# Neural-network predictions for real and hypothetical materials

## Hf$_{4}$CuSi$_{4}$/GaN(10$\bar{1}$0)
ML-r2SCAN with HSE06 band edges results
remark: this method failed a lab check
Schottky barrier height for electrons: 0.63 eV

## amorphous Si88Ti12 oxynitride with 19% N
ML-r2SCAN+rVV10 results
remark: a learned potential made the glass
formation energy E$_{f}$: -2.56 eV/atom

## Fe$_{5}$NiO$_{10}$ (C2/c, monoclinic)
ML-PBEsol+U results
remark: without LO-TO splitting
highest Γ-point phonon frequency: 658 cm-1

## cubic CdF$_{2}$(110) with a cubic LaAlO$_{3}$(110) overlayer
ML-r2SCAN+rVV10 with HSE06 band edges results
VBM of the film relative to the substrate: 3.16 eV

## tetragonal MnGa(110)/cubic Si(100) interface, lattice match 3
ML-r2SCAN+rVV10 with HSE06 band edges results
remark: this method failed a lab check
Schottky barrier height for electrons: 0.55 eV

## HfPt$_{3}$/GaSb(110)
ML-r2SCAN results
interfacial energy γ: 0.82 J/m2

## YZnAsO (P4/nmm, tetragonal), lithium atom occupying a zinc lattice site
ML-HSE06 results
remark: further charges may be stable
(0/1−) thermodynamic transition level above the valence band edge: 0.00 eV

## KYMnO$_{4}$ (Pbcm, orthorhombic), vacancy-mediated oxygen self-diffusion, ion charge: -2, path: the easiest
ML-r2SCAN on a learned potential's paths results
migration barrier E$_{m}$: 0.75 eV

## amorphous Al59Lu41 oxynitride with 22% N
ML-r2SCAN+rVV10 results
remark: a learned potential made the glass
density ρ: 6.09 g/cm³

## In$_{7}$BN$_{8}$ (Cm, monoclinic), native nitrogen interstitial
ML-r2SCAN with HSE06 band edges results
remark: further charges may be stable
(1+/0) thermodynamic transition level above the valence band edge: 1.08 eV

## amorphous Ge63Mo33Ta4 oxide
ML-r2SCAN with HSE06's shift results
remark: a learned potential made the glass; this method failed a lab check
estimated E$_{g}$ (Tauc): 4.30 eV

## Pd$_{5}$Ag$_{3}$ (Cmmm, orthorhombic)
ML-r2SCAN results
formation energy from the elements: -0.04 eV/atom

## Ni$_{5}$CrO$_{8}$ (C2/m, monoclinic), at 300 K
ML-r2SCAN+U results
k$_{L}$ (no isotope scattering): 13.3 W/(m·K)

## Zn (Fm-3m), dilute Co solute
ML-r2SCAN results
solution energy referenced to the solute's elemental chemical potential: 0.34 eV

## C28H20N2 (P-1), (100) surface, from the bulk band edges
ML-HSE06 results
ionisation energy: 5.32 eV

## V3In8Cu7Pd14 (I4/m)
ML-r2SCAN results
shear modulus: 42.7 GPa

## Ni6IrBi (P4/mmm, tetragonal)
ML-HSE06 results
estimated band gap E$_{g}$: 0.00 eV

## a-Se-As-Ge-Sb (7 at.% As, 6 at.% Ge and 6 at.% Sb, balance Se)
ML-r2SCAN with HSE06's shift results
remark: a learned potential made the glass; this method failed a lab check
estimated E$_{g}$ (Tauc): 1.49 eV

## Ga$_{3}$AlN$_{4}$ (Pm, monoclinic), hydrogen at an interstitial site, in the growth that favours it most
ML-r2SCAN with HSE06 band edges results
remark: further charges may be stable
ΔH$_{f}$ (E$_{F}$ = E$_{VBM}$ + E$_{g}$/2): 2.07 eV

## In0.375Ga0.625As0.375P0.625/In0.5625Al0.4375P on InP(001)
ML-HSE06+SOC results
remark: this method failed a lab check
CBM of the second layer relative to the first layer: 0.38 eV

## ErPt$_{3}$/Ge(110)
ML-r2SCAN with HSE06 band edges results
remark: this method failed a lab check; 4f levels left out
Schottky barrier height for electrons: 0.63 eV

## Co$_{4}$ZnGa$_{11}$(100) surface (P2/m, monoclinic)
ML-r2SCAN results
E$_{vac}$ − E$_{F}$: 4.36 eV

## a-Se-Ge-Si (30 at.% Ge and 7 at.% Si, balance Se)
an ML model of a learned potential results
density ρ: 4.01 g/cm³

## Ga$_{3}$Ag$_{2}$Zn$_{9}$ (Immm, orthorhombic)
ML-r2SCAN results
estimated band gap E$_{g}$: 0.00 eV